Note: every value here is a machine-learned estimate of the named method's result; none was calculated or measured. Some random noise has been added.

If you need the bulk-to-interface segregation energy for an extra Ni atom between lattice sites at the amorphous ScTaO4/Si(001) interface (remark: an idealized interface; a learned potential made the glass), surrogate r2SCAN gives -0.02 eV.
The neutral-pair binding energy obtained with surrogate HSE06 for the nearest-neighbour configuration of B at a site normally held by Ge and Cu substituting for Si in SiGe (F-43m) is 0.2 eV.
Surrogate HSE06 interstitial-to-cluster binding energy for an extra F atom between lattice sites bound to a vacancy whose nearest neighbours include one In in Ge (remark: all defects neutral): 2.0 eV.
Evaluating the best-site segregation energy (interface minus semiconductor interior) for an extra vanadium atom between lattice sites at the YTe/SiGe(110) interface (remark: an idealized interface) with surrogate r2SCAN gives -1.23 eV.
Entry for substitutional N on the Si site at the junction of La and Si(001) (remark: an idealized interface): surrogate r2SCAN best-site segregation energy (interface minus semiconductor interior) = -3.75 eV.
Surrogate r2SCAN | an interface between Nb6C5 and Si(111) containing C substituting for Si (remark: an idealized interface) | segregation energy (final minus initial energy as the dopant leaves the semiconductor interior for the best interface site) | -1.2 eV
For the interfacial segregation energy of an interface between Pd and Si(111) containing the Al_Si substitutional defect (remark: an idealized interface), surrogate r2SCAN yields -1.73 eV.
For As occupying one Si site sitting between the amorphous In0.9P0.1O1.6 film and the Si(001) surface (remark: an idealized interface; a learned potential made the glass), surrogate r2SCAN gives the solute segregation energy (energy with the dopant at its preferred interface site less that with it in the semiconductor) as -0.69 eV.
